Estimates for ideal, clean interfaces

According to ML-estimated r2SCAN+rVV10, Fm-3m Ca(110) on P41212 Ti5Si4(001) has a work of separation of 2.1 J/m². According to ML-estimated r2SCAN+rVV10, Ba(110) in contact with CaO(110) (rock salt type) (remark: this method failed a lab check: a work of adhesion's change between two substrates) has a work of separation of 1.11 J/m². At the ML-estimated r2SCAN+rVV10 level, CrN(100) (Fm-3m) on top of AgLaOS(001) (P4/nmm) shows a work of separation of 1.34 J/m². According to ML-estimated r2SCAN+rVV10, La(001) in contact with NiSi(210) (MnP type) (remark: this method has passed no lab check, and failed one on pairs that react) has a work of separation of 3.17 J/m². According to ML-estimated r2SCAN+rVV10, PdCu3(111) (Pm-3m) on top of TmTl(111) (Pm-3m) has a work of separation of 2.66 J/m². According to ML-estimated r2SCAN+rVV10, InF3(11-20) (R-3c) on top of CrCl3(0001) (R-3) has a work of separation of 0.23 J/m². At the ML-estimated r2SCAN+rVV10 level, FeRh(110) (Pm-3m) on top of NbP(001) (I41md) shows a work of separation of 4 J/m². According to ML-estimated r2SCAN+rVV10, Pd3Sn(111) (Pm-3m) on top of VIr3(111) (Pm-3m) has a work of separation of 4.11 J/m². At the ML-estimated r2SCAN+rVV10 level, Os(10-11) (P63/mmc) on top of PdCu3(100) (Pm-3m) shows a work of separation of 4.75 J/m². At the ML-estimated r2SCAN+rVV10 level, Pnma Ni2Ge(001) on Fm-3m ZrB12(110) shows a work of separation of 4.33 J/m². At the ML-estimated r2SCAN+rVV10 level, Tl(0001) (P63/mmc) on top of LaGa2(10-12) (P6/mmm) shows a work of separation of 1.43 J/m². At the ML-estimated r2SCAN+rVV10 level, YH2(110) (Fm-3m) on top of CaPtO3(110) (Cmcm) (remark: this method failed a lab check: work of separation) shows a work of separation of 4.8 J/m².